Output of a DFT surrogate for known or invented materials (not simulated directly)

[ML-r2SCAN] amorphous Ga₄Mg₇P₂₃Ta₆₆ alloy (remark: a learned potential made the glass; the modulus is about 15% above a fully relaxed glass's): Young's modulus = 171 GPa
[an ML model of the study of a defect (r²SCAN, against HSE06's band edges)] Y11Ta4TcO28 (P1), interstitial H (remark: further charges may be stable): defect's formation energy in mid-gap, under the growth that favours it = 0.79 eV
[ML-HSE06] Ca₄Fe₆S₁₂(S₂) (Fmm2): formation energy = -1.07 eV/atom
[ML-r2SCAN] AgInI₂ (100) (I4/mcm): surface energy = 0.09 J/m2